Si(110)/TiNiGa interface by ML-r2SCAN with HSE06 band edges (remark: this method failed a lab check) => Schottky barrier to the conduction band 0.36 eV
H-terminated diamond(110)/ZrNi interface by ML-r2SCAN with HSE06 band edges (remark: this method failed a lab check) => Schottky barrier to the conduction band 4.49 eV